{"compound": "Mo3W2V2", "space_group": "#12", "method": "ML-r2SCAN meta-GGA", "spin-orbit-corrected formation energy per atom [eV per atom]": -0.1}
{"compound": "WCo14Al24", "space_group": "#139", "method": "ML-r2SCAN meta-GGA", "spin-orbit-corrected formation energy per atom [eV per atom]": -0.4}
{"compound": "Ba8AsP3IBr3", "space_group": "R-3m", "method": "ML-r²SCAN+rVV10", "spin-orbit-corrected formation energy per atom [eV per atom]": -1.8}
{"compound": "Sn2IrSe", "space_group": "#63", "method": "ML-r2SCAN meta-GGA", "spin-orbit-corrected formation energy per atom [eV per atom]": -0.3}
{"compound": "BiPt2Ca5", "space_group": "#140", "method": "ML-r2SCAN meta-GGA", "spin-orbit-corrected formation energy per atom [eV per atom]": -0.9}
{"compound": "ZnSbPd10Au2", "space_group": "#166", "method": "ML-r2SCAN meta-GGA", "spin-orbit-corrected formation energy per atom [eV per atom]": -0.2}
{"compound": "Pt2Ag5Cu12Ti6Zr3", "space_group": "#47", "method": "ML-r2SCAN meta-GGA", "spin-orbit-corrected formation energy per atom [eV per atom]": -0.2}
{"compound": "In3ZrTa2", "space_group": "#65", "method": "ML-r2SCAN meta-GGA", "spin-orbit-corrected formation energy per atom [eV per atom]": -0.2}
{"compound": "Bi6Mg16O25", "space_group": "C2/m", "method": "ML-r²SCAN+U", "spin-orbit-corrected formation energy per atom [eV per atom]": -2.4}
{"compound": "ordered Mo0.8W0.2C", "space_group": "#166", "method": "ML-r2SCAN meta-GGA", "spin-orbit-corrected formation energy per atom [eV per atom]": -0.1}
{"compound": "Ti3K5ON5", "space_group": "#5", "method": "ML-r2SCAN meta-GGA", "spin-orbit-corrected formation energy per atom [eV per atom]": -1.2}
{"compound": "ordered Hf6SiSb0.5P4.5", "space_group": "#187", "method": "ML-r2SCAN meta-GGA", "spin-orbit-corrected formation energy per atom [eV per atom]": -1.2}
{"compound": "SbTeO3I", "space_group": "#62", "method": "ML-r²SCAN+rVV10", "spin-orbit-corrected formation energy per atom [eV per atom]": -1.0}
{"compound": "In5Ta4Sr2", "space_group": "#71", "method": "ML-r2SCAN meta-GGA", "spin-orbit-corrected formation energy per atom [eV per atom]": -0.1}
{"compound": "Al4Ir2Sr3", "space_group": "#12", "method": "ML-r2SCAN meta-GGA", "spin-orbit-corrected formation energy per atom [eV per atom]": -0.5}
{"compound": "Bi7La2O14", "space_group": "#1", "method": "ML-r2SCAN meta-GGA", "spin-orbit-corrected formation energy per atom [eV per atom]": -1.7}